{"formula": "ZnGaON", "sg": "Pca21", "xc": "ML-r2SCAN meta-GGA", "modulus of elasticity in shear [GPa]": 74}
{"formula": "non-crystalline In0.74Zn0.16Ga0.1O1.42", "xc": "ML-r2SCAN+rVV10", "remark": "a learned potential made the glass", "Young's modulus (Y) [GPa]": 108}
{"formula": "KSn4P3O12", "sg": "R3c, no. 161", "case": "one tin and one potassium atom with their lattice sites swapped, charge: 0", "xc": "ML-r2SCAN meta-GGA", "defect formation energy E_form of a closely spaced antisite pair [eV]": 1.35}
{"formula": "non-crystalline Al0.47Si0.38Y0.15O1.69", "xc": "an ML model of a learned potential", "volumetric mass density [g cm⁻³]": 2.98}
{"formula": "non-crystalline Fe0.31Al0.25H0.44 (1.772 g/cm3)", "xc": "ML-r2SCAN meta-GGA", "remark": "a learned potential made the glass", "static dielectric constant": 11.8}
{"formula": "P2WTe2S4", "sg": "P3m1, no. 156", "xc": "ML-r2SCAN+rVV10", "estimated electronic band gap [eV]": 0.00}
{"formula": "Zn3Te4O11", "sg": "P-1", "xc": "ML-HSE06 hybrid DFT", "estimated electronic band gap [eV]": 4.49}
{"formula": "PbIn14Cd9S32", "sg": "P-6, no. 174", "xc": "ML-r2SCAN meta-GGA", "modulus of elasticity in shear [GPa]": 23.9}